Surrogate-model predictions

| formula | symmetry | case | method | hopping barrier for long-range diffusion [eV] |
|---|---|---|---|---|
| SiC | F-43m | S migration by the vacancy mechanism, 3C, on Si's site, paired with a vacancy of Si, charge +2 | ML-r2SCAN | 6.05 |